Please note that all values here are machine-learned estimates of the indicated method's results, not actual calculations or measurements. Some random noise has been added.

Question: For Se substituting for Si at the plane of contact between YS (relaxed from COD 1539528) and Si(111) (remark: an idealized interface), what is the interface segregation energy (lowest-energy interface site minus semiconductor bulk site) in ML-estimated DFT-r2SCAN? Answer: -1.40 eV.
Here the best-site segregation energy for a single F interstitial at the plane of contact between V3Ge (relaxed from COD 1538974) and Si(110) (remark: an idealized interface) is given by ML-estimated DFT-r2SCAN as about -1.17 eV.
As for the Te_Si substitutional defect at the RhGe/SiGe(110) interface (remark: an idealized interface), the minimum segregation energy (interface minus semiconductor interior, at the most favourable site) with ML-estimated DFT-r2SCAN comes out at -2.5 eV.
According to ML-estimated DFT-r2SCAN, the segregation energy for the ZrSi (FeB type)/Ge(110) interface with the Co_i defect (remark: an idealized interface) equals -2.40 eV.
For a system consisting of the Ru interstitial at the Si(111) face beneath a layer of W (remark: an idealized interface), the ML-estimated DFT-r2SCAN solute segregation energy (energy with the dopant at its preferred interface site less that with it in the semiconductor) is about -2.4 eV.
Based on ML-estimated DFT-r2SCAN, the segregation energy for Zr at an interstitial site placed at the amorphous TiZrO4-on-Ge(100) interface (remark: an idealized interface; a learned potential made the glass) is estimated at about -4.20 eV.
ML-estimated DFT-r2SCAN puts the dopant segregation energy (best interface site relative to the semiconductor interior, negative if the interface is preferred) for CoSi2 on Ge(100) with one Nb atom in an interstitial position at the interface (remark: an idealized interface) at -3.62 eV.
Applied to In substituting for Ge at the interface of Ge(100) with an overlayer of Cr (remark: an idealized interface), ML-estimated DFT-r2SCAN gives the minimum segregation energy (interface minus semiconductor interior, at the most favourable site) as -0.3 eV.
Within the ML-estimated DFT-r2SCAN approximation, the best-site segregation energy (interface minus semiconductor interior) for an interface between Sr and SiGe(100) containing an interstitial F atom (remark: an idealized interface) takes the value -4.1 eV.
